Machine-learning estimates, not calculations

According to ML-predicted r²SCAN+rVV10, cubic HoTl(110)/cubic ZnSe2(110) (remark: this method failed a lab check: work of separation) has a work of interfacial separation of 2.68 J m-2. At the ML-predicted r²SCAN+rVV10 level, α-MoGe2(001)/monoclinic V2O5(001) (remark: this method failed a lab check: work of separation) shows a work of interfacial separation of 2.56 J m-2. According to ML-predicted r²SCAN+rVV10, orthorhombic TiSi(001)/orthorhombic PtGe2(101) has a work of interfacial separation of 2.31 J m-2. According to ML-predicted r²SCAN+rVV10, cubic Cu3Au(100)/rhombohedral KYS2(10-14) (remark: this method failed a lab check: work of separation) has a work of interfacial separation of 1.08 J m-2. At the ML-predicted r²SCAN+rVV10 level, P42/mnm TaO2(100) on P63/m Si3N4(0001) (remark: this method failed a lab check: work of separation) shows a work of interfacial separation of 2.43 J m-2. At the ML-predicted r²SCAN+rVV10 level, R32 Ni3S2(10-11) on Fd-3m ZnCr2O4(100) (remark: this method failed a lab check: work of separation) shows a work of interfacial separation of 1.33 J m-2. At the ML-predicted r²SCAN+rVV10 level, orthorhombic Cu2SnTe3(010)/tetragonal Cu2CdSiTe4(103) (remark: this method failed a lab check: work of separation) shows a work of interfacial separation of 0.39 J m-2. At the ML-predicted r²SCAN+rVV10 level, Im-3m W(100) on C2/m HgCdO2(100) (remark: this method failed a lab check: work of separation) shows a work of interfacial separation of 3.48 J m-2. At the ML-predicted r²SCAN+rVV10 level, fcc Au(100)/orthorhombic BaZnF4(010) (remark: this method failed a lab check: work of separation) shows a work of interfacial separation of 0.44 J m-2. At the ML-predicted r²SCAN+rVV10 level, Fd-3m TiW(110) [bcc (110)] on Fm-3m Rh(110) shows a work of interfacial separation of 6.21 J m-2. At the ML-predicted r²SCAN+rVV10 level, pyrochlore Bi2Ir2O7(110)/cubic HfO2(110) (remark: this method failed a lab check: work of separation) shows a work of interfacial separation of 3.38 J m-2. At the ML-predicted r²SCAN+rVV10 level, orthorhombic AlInN2(010) [wurtzite (10-10)]/monoclinic BiVO4(010) shows a work of interfacial separation of 1.44 J m-2. At the ML-predicted r²SCAN+rVV10 level, monoclinic PbTi3O7(001)/ε-GaSe(0001) shows a work of interfacial separation of 0.38 J m-2. At the ML-predicted r²SCAN+rVV10 level, orthorhombic Ni3B(010)/rhombohedral Ni3S2(01-12) shows a work of interfacial separation of 3.88 J m-2. At the ML-predicted r²SCAN+rVV10 level, rock-salt InTe(110)/chalcopyrite-type CuPN2(101) (remark: this method failed a lab check: work of separation) shows a work of interfacial separation of 1.44 J m-2. At the ML-predicted r²SCAN+rVV10 level, Cmcm YGe(010) on Fm-3m Pt(110) shows a work of interfacial separation of 4.61 J m-2. According to ML-predicted r²SCAN+rVV10, P4/mbm Hf3Ge2(110) on Pm-3m BaSnO3(110) (remark: this method failed a lab check: work of separation) has a work of interfacial separation of 3.5 J m-2. At the ML-predicted r²SCAN+rVV10 level, fcc Th(100)/rhombohedral BaTiF6(11-20) (remark: this method failed a lab check: work of separation) shows a work of interfacial separation of 1.01 J m-2. According to ML-predicted r²SCAN+rVV10, hexagonal VB2(10-12)/cubic InAs(110) (remark: this method failed a lab check: work of separation) has a work of interfacial separation of 2.3 J m-2. According to ML-predicted r²SCAN+rVV10, SiO2(001) [I-42d]/tetragonal Ga2AsP(001) [zincblende (100)] has a work of interfacial separation of 1.11 J m-2. At the ML-predicted r²SCAN+rVV10 level, Fm-3m Pt(100) on I4/mcm Nb5Si3(100) shows a work of interfacial separation of 5.68 J m-2. At the ML-predicted r²SCAN+rVV10 level, hexagonal ScB2(10-11)/cubic LuPd(100) shows a work of interfacial separation of 2.63 J m-2. At the ML-predicted r²SCAN+rVV10 level, orthorhombic LaInO3(100)/tetragonal SnO2(100) shows a work of interfacial separation of 2.02 J m-2. At the ML-predicted r²SCAN+rVV10 level, hexagonal WC(10-10)/B2 TiRe(100) shows a work of interfacial separation of 5.88 J m-2. At the ML-predicted r²SCAN+rVV10 level, hexagonal MgB2(10-11)/cubic SnF3(110) (remark: this method failed a lab check: work of separation) shows a work of interfacial separation of 2 J m-2. At the ML-predicted r²SCAN+rVV10 level, tetragonal BaTiO3(110)/cubic PbTe(110) shows a work of interfacial separation of 0.51 J m-2. At the ML-predicted r²SCAN+rVV10 level, tetragonal RuIn3(001)/HfO2(001) [Pbca] shows a work of interfacial separation of 0.91 J m-2. At the ML-predicted r²SCAN+rVV10 level, P6/mmm NbB2(0001) on F-43m ScAuSn(110) (remark: this method failed a lab check: work of separation) shows a work of interfacial separation of 3.54 J m-2. According to ML-predicted r²SCAN+rVV10, tetragonal Pd4Se(100)/cubic CuBr(110) (remark: this method failed a lab check: work of separation) has a work of interfacial separation of 1.5 J m-2. At the ML-predicted r²SCAN+rVV10 level, Pm-3n V3Sb(110) on C2/m CuAl(001) shows a work of interfacial separation of 4.23 J m-2. At the ML-predicted r²SCAN+rVV10 level, cubic HoTe(100)/tetragonal MgH2(110) (remark: this method failed a lab check: work of separation) shows a work of interfacial separation of 0.75 J m-2. At the ML-predicted r²SCAN+rVV10 level, hexagonal CuS(0001)/cubic Pd3Sn(111) shows a work of interfacial separation of 1.66 J m-2.